{"formula": "amorphous Ge35As28Se27Te10", "xc": "an ML model of a learned potential", "mass density [g/cm^3]": 4.8}
{"formula": "a-Si0.5Al0.47Y0.03O1.75", "xc": "an ML model of a learned potential", "mass density [g/cm^3]": 2.5}
{"formula": "a-Sr0.55Si0.34Al0.07Ti0.04O1.415", "xc": "an ML model of a learned potential", "mass density [g/cm^3]": 3.8}
{"formula": "a-Al0.59Si0.33Ta0.08O1.745", "xc": "an ML model of a learned potential", "mass density [g/cm^3]": 3.1}
{"formula": "a-Si0.05Sb0.24Se0.65S0.06", "xc": "an ML model of a learned potential", "mass density [g/cm^3]": 4.6}
{"formula": "amorphous Si52Mg30Sc18 oxide", "xc": "an ML model of a learned potential", "mass density [g/cm^3]": 2.7}
{"formula": "a-Ga0.13Ge0.33As0.1Te0.09Se0.35", "xc": "an ML model of a learned potential", "mass density [g/cm^3]": 4.8}
{"formula": "a-Ge0.32Si0.39As0.16Se0.13", "xc": "an ML model of a learned potential", "mass density [g/cm^3]": 4.2}